# Machine-learning estimates for possibly hypothetical materials

[ML-r2SCAN meta-GGA] CsMg6ScMo2O14 (P-1) (remark: without LO-TO splitting): highest zone-center phonon frequency = 835 cm⁻¹
[ML-r2SCAN+rVV10] As1 Li1 Rb2 S4 (Fddd) (remark: without LO-TO splitting): highest zone-center phonon frequency = 474 cm⁻¹
[ML-r2SCAN+U] Fe5 Mg1 O15 Pd1 W2 (P1) (remark: without LO-TO splitting): highest zone-center phonon frequency = 827 cm⁻¹
[ML-r2SCAN meta-GGA] O12 Ta2 Y5 (C2/m) (remark: without LO-TO splitting): highest zone-center phonon frequency = 765 cm⁻¹
[ML-r2SCAN+U] B2 Gd1 H1 O5 (P21) (remark: without LO-TO splitting): highest zone-center phonon frequency = 3551 cm⁻¹
[ML-r2SCAN meta-GGA] Co1 Fe1 Mg2 (P4/mmm) (remark: without LO-TO splitting): highest zone-center phonon frequency = 328 cm⁻¹
[ML-r2SCAN meta-GGA] Al7 As2 Sb7 Ti42 U1 (Amm2) (remark: without LO-TO splitting): highest zone-center phonon frequency = 360 cm⁻¹
[ML-r2SCAN meta-GGA] alpha-Mg4B2S6O25 (remark: without LO-TO splitting): highest zone-center phonon frequency = 1391 cm⁻¹
[ML-r2SCAN meta-GGA] Ca4 Fe1 O6 (R-3c) (remark: without LO-TO splitting): highest zone-center phonon frequency = 590 cm⁻¹
[ML-r2SCAN+U] As1 Ga1 O6 V1 (P42nm) (remark: without LO-TO splitting): highest zone-center phonon frequency = 817 cm⁻¹
[ML-r2SCAN meta-GGA] Ba2 O9 Si2 Y2 (P21/c) (remark: without LO-TO splitting): highest zone-center phonon frequency = 1009 cm⁻¹
[ML-r2SCAN meta-GGA] Al1 Cl2 O3 Rb1 Zn2 (R32) (remark: without LO-TO splitting): highest zone-center phonon frequency = 850 cm⁻¹
[ML-HSE06 hybrid DFT] LHO (La2Hf2O7) (Fd-3m) (remark: without LO-TO splitting): highest zone-center phonon frequency = 762 cm⁻¹
[ML-r2SCAN meta-GGA] Li1 N2 O6 Rb1 (P212121) (remark: without LO-TO splitting): highest zone-center phonon frequency = 1477 cm⁻¹
[ML-HSE06 hybrid DFT] La2ReO5 (I4/m) (remark: without LO-TO splitting): highest zone-center phonon frequency = 781 cm⁻¹
[ML-r2SCAN meta-GGA] Al1 O4 Si1 Tl1 (R3c) (remark: without LO-TO splitting): highest zone-center phonon frequency = 1117 cm⁻¹
[ML-r2SCAN+U] La2O3 (Ia-3) (remark: without LO-TO splitting): highest zone-center phonon frequency = 513 cm⁻¹
[ML-PBEsol+U] Cu2GaCrO4 (P-3m1) (remark: without LO-TO splitting): highest zone-center phonon frequency = 744 cm⁻¹
[ML-r2SCAN+U] Cu1 Mn2 O6 Pb1 (P1) (remark: without LO-TO splitting): highest zone-center phonon frequency = 594 cm⁻¹
[ML-r2SCAN meta-GGA] Lu3 Nb2 S12 V1 (I4) (remark: without LO-TO splitting): highest zone-center phonon frequency = 437 cm⁻¹
[ML-r2SCAN+rVV10] In2 S1 Te2 (C222) (remark: without LO-TO splitting): highest zone-center phonon frequency = 314 cm⁻¹
[ML-r2SCANh] MgHfP2 (I-4) (remark: without LO-TO splitting): highest zone-center phonon frequency = 394 cm⁻¹
[ML-r2SCANh] CaOs2O6 (P42/mnm) (remark: without LO-TO splitting): highest zone-center phonon frequency = 803 cm⁻¹
[ML-r2SCAN meta-GGA] Cu3 O1 P1 Se3 (Cm) (remark: without LO-TO splitting): highest zone-center phonon frequency = 1006 cm⁻¹
[ML-r2SCAN meta-GGA] Ba1 S3 Sr1 Zn1 (Cmcm) (remark: without LO-TO splitting): highest zone-center phonon frequency = 314 cm⁻¹
[ML-r2SCAN+rVV10] In3 Nb1 S6 (Cm) (remark: without LO-TO splitting): highest zone-center phonon frequency = 370 cm⁻¹
[ML-r2SCAN+U] Cd4 Co3 F30 Mg6 Sn2 (R3) (remark: without LO-TO splitting): highest zone-center phonon frequency = 523 cm⁻¹
[ML-r2SCAN+U] F4 Mn1 Zn1 (P21/c) (remark: without LO-TO splitting): highest zone-center phonon frequency = 488 cm⁻¹
[ML-r2SCAN meta-GGA] Al10 Ba3 O20 Si1 (C2/m) (remark: without LO-TO splitting): highest zone-center phonon frequency = 1013 cm⁻¹
[ML-r2SCAN meta-GGA] Ag4 Pt2 Zn1 (I4/mmm) (remark: without LO-TO splitting): highest zone-center phonon frequency = 214 cm⁻¹
[ML-r2SCAN meta-GGA] skutterudite nickel triphosphide (remark: without LO-TO splitting): highest zone-center phonon frequency = 444 cm⁻¹
[ML-r2SCANh] Be1 Lu1 O5 Ta1 (C2/c) (remark: without LO-TO splitting): highest zone-center phonon frequency = 931 cm⁻¹